crystal  symmetry  theory  estimated band gap [eV]
orthorhombic Gd7Ir2Se2  Imm2, No. 44  ML-GW (G0W0 from HSE06)  0.5
monoclinic Sr5Ta2Nb3O15  C2/m, No. 12  ML-HSE06  0.0
CuAlCrO4  C2/c  ML-HSE06  2.7
monoclinic Ca8Mn3P7Se  P2_1/m, No. 11  ML-HSE06  0.5